# Approximate values from a learned model for materials that may not exist

Calculations on Ru (0001) on rhombohedral perovskite-type LaAlO$_{3}$ (10$\bar{1}$0) with ML-r²SCAN+rVV10 yield a spacing of 1.78 Å. Calculations on BaCuAg$_{2}$In$_{4}$ (R$\bar{3}$m, no. 166) with ML-r2SCAN yield an interband ε2 (3 eV) of 11.7. Calculations on CoPTe (Pbca, no. 61) with ML-r2SCAN yield a gap slope with pressure of -1 meV/GPa. Calculations on Mg (0001)/Rb$_{2}$S$_{3}$ (110) with ML-r²SCAN+rVV10 yield an interface dipole of 0.95 eV.